HfCrCaO6 in P-1 by ML-DFT-r2SCAN → estimated gap slope with log volume 1.05 eV
Sc7Zn3N2 in Immm by ML-DFT-r2SCAN → lowest plasma frequency 1.30 eV